* Sr$_5$Nb$_2$SbO$_{12}$ (P6$_1$): ML-r²SCAN+rVV10 (remark: without LO-TO splitting) maximum zone-center phonon frequency (no LO-TO splitting) 802 cm^-1
* Ra$_2$GaF$_7$(1 0 2) surface (P2$_1$/c): ML-r²SCAN valence band maximum below the vacuum level 7.80 eV
* tetragonal Nb$_5$Se$_4$(110)/SrTe$_3$(100) [P$\bar{4}$2$_1$m] contact: ML-r²SCAN+rVV10 with HSE06 band edges (remark: this method failed a lab check) electron injection barrier 0.44 eV
* non-crystalline Te$_{47}$Se$_{38}$Ge$_{15}$: ML-r²SCAN (remark: a learned potential made the glass) zero-frequency dielectric constant 18.2
* SrCa$_2$SnO$_4$ (P2/m): ML-r²SCAN+rVV10 CBM effective mass 0.52 mₑ
* lanthanum scandate/potassium tantalate heterojunction (substrate: SrGeS$_3$(001)): an ML model of a dielectric-dependent hybrid with spin–orbit coupling (remark: this method failed a lab check) VBM of the first layer relative to the second layer 0.33 eV
* Ti$_2$Cd$_2$O (P$\bar{3}$m1): ML-r²SCAN+rVV10 predicted bandgap 0.00 eV
* KCoTe$_2$(10$\bar{1}$4) surface (R$\bar{3}$m): ML-r²SCAN+rVV10 valence band maximum below the vacuum level 3.85 eV
* Ti$_{12}$CoZn$_3$ (P4/mmm): ML-r²SCAN plasma frequency ω$_p$ 2.05 eV
* LiZn$_3$GaS$_5$(0 0 1) surface (P1), from the bulk band edges: ML-HSE06 valence band maximum below the vacuum level 6.83 eV
* amorphous Ga69Al31 oxide: ML-r²SCAN+rVV10 (remark: a learned potential made the glass) formation energy E$_f$ -2.37 eV per atom
* Ca$_{0.5}$Pb$_{0.5}$Hf$_{0.25}$Sn$_{0.75}$O$_3$/strontium hafnate heterojunction (substrate: LaYO$_3$(001)): an ML model of a dielectric-dependent hybrid with spin–orbit coupling (remark: this method failed a lab check) CBM of the second layer relative to the first layer 1.39 eV
* Rh, dilute-limit Ir incorporation: ML-r²SCAN impurity solution energy relative to its pure element -0.02 eV
* BaCu$_2$P$_4$ (Fddd), Vac$_\text{Cu}^{0}$ center, Cu-rich growth conditions: ML-r²SCAN E$_f$ 0.67 eV
* Ca5GeSe6 (C2/m): ML-r²SCAN+rVV10 K$_0$ 56 GPa
* non-crystalline Si$_{0.74}$Y$_{0.26}$O$_x$N$_y$ (N/(N+O) = 0.37): ML-r²SCAN (remark: a learned potential made the glass) energy of formation -2.39 eV per atom
* Mg$_2$TeSe (I$\bar{4}$2d), Na$_\text{Mg}$ center, growth conditions giving the lowest defect formation energy: ML-r²SCAN+rVV10 with HSE06 band edges (remark: further charges may be stable) defect formation energy at mid-gap 0.63 eV
* amorphous Sb62Ti38 oxide: ML-r²SCAN (remark: a learned potential made the glass) energy of formation -2.16 eV per atom
* LiPdAl$_4$ (I4/mcm): ML-r²SCAN K$_0$ 88 GPa
* orthorhombic AlGaN$_2$(010) [wurtzite (10-10)] with a cubic zirconium carbide (100) overlayer: ML-r²SCAN+rVV10 (remark: this method failed a lab check) interfacial work of separation 1.55 J/m^2
* amorphous SiO$_2$/HfO$_2$ stack with an oxide layer whose cations are 75% barium and 25% promethium: ML-r²SCAN (remark: a learned potential made the glass; this method failed a lab check; the HfO2 is largely crystalline) threshold voltage shift -1.193 V
* junction between YAl0.25In0.75O3 and bismuth indate grown on BiAl0.75Sc0.25O3(001): an ML model of a dielectric-dependent hybrid with spin–orbit coupling (remark: this method failed a lab check) VBM of the first layer relative to the second layer -0.83 eV
* Ce$_3$Er$_{12}$Ti$_8$V$_6$N$_{31}$ (P4/mmm): ML-HSE06 (remark: 4f levels left out) predicted bandgap 0.00 eV
* BaMn$_2$AlCrO$_8$ (C2): ML-r²SCAN+U hole eff. mass 7.4 mₑ
* La$_6$AlZn$_3$ (P2$_1$/c): ML-r²SCAN K$_0$ 38.2 GPa
* ScCu/boron phosphide (001) interface: ML-r²SCAN interfacial energy γ -0.15 J/m^2
* Hg0.1875Zn0.8125Se/In0.125Ga0.875P on Si0.96Ge0.04(110): ML-HSE06 with spin–orbit coupling (remark: this method failed a lab check) VBM of the first layer relative to the second layer 0.02 eV
* BeGa4As4Se (R3m), (11-20) surface: ML-r²SCAN valence band maximum below the vacuum level 5.29 eV
* Pd$_6$Ga$_3$SnAs$_2$ (Pmn2$_1$): ML-r²SCAN modulus of rigidity 41.8 GPa
* BaY10Ge3Sb5 (Pmma), Sb and Ba on each other's sites, charge: 0: ML-r²SCAN+rVV10 swap energy ΔE$_{swap}$ for two nearby atoms 3.38 eV
* Ca(BF$_4$)$_2$ (R$\bar{3}$): ML-r²SCAN+rVV10 E$_{form}$ -3.46 eV per atom
* R-3c Ni3C(10-14) on I-42d CuGaSe2(110), fit 3: ML-r²SCAN+rVV10 with HSE06 band edges (remark: this method failed a lab check) electron injection barrier 0.52 eV